Estimates, from a fitted model

ML-estimated band gap [eV]
NaGaP2O7 6.57
K4Ga3Se14 2.05
Hf0.93Mo0.07S2 1.75
TbZnB4.9La0.1O10 6.58
Rb4Ag9(BiO3)4 2.23
Ba2Si3Au 0.29
Cs4HgI2Br4 3.53
Cs2SnO3 3.78
Bi2O0.02Te2.98 0.18
BaGeAs2 0.85
Pt0.9409Pd0.0291S2 0.84
GaAs0.98Bi0.02 [F-43m] 1.22
Cs2ZrI2Cl4 3.06
Lu0.2Nd0.8VO4 3.56
Cs2Te3Se3O16 3.17
C0.9Ge0.1 4.05
Y4GaSbSe9 [Aea2, no. 41] 1.51
La0.96Ce0.04P3O9 7.92
CdGeN2 2.24
TbLuSe3 [Cmcm] 1.55
CoRu2O6 0.23
Ga0.95Hg0.1Sb0.9Te0.05 0.62
Yb(AgSe)3 0.90
KZn4(BiO3)3 2.68
SrI0.9V0.1F [P4/nmm] 3.25
TiGa6H2O12 3.80
Nd2CaCuO6 1.38
BaCuSe2 1.07
Sr2Sb2Se3S2 1.45
La2Ga0.2475In0.0825SbS5 1.86
YTl0.05Ag0.95Te2 1.21
ZnAg2(PS3)2 2.65